Rough figures, taken from calculations and perturbed at random

According to approximate DFT-HSE06, the Nb_Hf–Zr_Hf center in monoclinic HfO₂ has a binding energy (positive if they attract) (between neutral defects) of -0.48 eV.